compound; symmetry; theory; real part of the dielectric function at 633 nm
La₂Mn₂V₃Ni₂Ir₃; F-43m, cubic; ML-DFT-r2SCAN; 1.5
LaAu₃In₄; P4/mmm, tetragonal; ML-DFT-r2SCAN; -3.5
Ta₄In₂C; Fd-3m, cubic; ML-DFT-r2SCAN; 4.9
CrCuAl; Cmcm, orthorhombic; ML-DFT-r2SCAN; 6.2
CrFe₆Al₅; Cmmm, orthorhombic; ML-DFT-r2SCAN; 0.3
ScNi₂ZrGa₄; R-3m, rhombohedral; ML-DFT-r2SCAN; 3.2
Ca₂PdZn₂As₃; P6₃/mmc, hexagonal; ML-DFT-r2SCAN; 9.3
Sr2Rh2Ge; Fdd2; ML-DFT-r2SCAN; 0.5
Ca₂Au₄ZnSn₃; P-4m2, tetragonal; ML-DFT-r2SCAN; -4.3
YCo2GeMo; I4mm; ML-DFT-r2SCAN; 4.5
MnCuPt₄Zn; C222, orthorhombic; ML-DFT-r2SCAN; -3.8
LaCo₂Ru₅; Immm, orthorhombic; ML-DFT-r2SCAN; -10.2